Calculated results with some random noise added

Compound, Symmetry, System, Method, Remark, Complex binding energy (energy cost of separating the pair) for C_O• + C_O••• -> (C_O–C_O)•••• [eV]
monoclinic hafnia, "P21/c, #14", C–C defect pair (C_O–C_O), approximate HSE06, C_O–C_O(+4) has rearranged away from the named sites; a level of C_O–C_O may be missing, 4.41